{"formula": "Ca3Al6Ge3BN13", "sg": "Cc, #9", "xc": "ML-r²SCAN", "E_f [eV atom⁻¹]": -1.15}
{"formula": "RbBaBi6(110) slab", "sg": "Fm-3m, #225", "xc": "ML-r2SCAN+rVV10", "E_surf [J m⁻²]": 0.44}
{"formula": "Pt2GaS4(100) slab", "sg": "C2/m, #12", "xc": "ML-RPBE", "RPBE adsorption energy of C [eV]": 3.75}
{"formula": "amorphous Sb50Te24Se26", "xc": "ML-r2SCAN with HSE06's shift", "remark": "a learned potential made the glass; this method failed a lab check", "estimated Tauc optical gap [eV]": 0.64}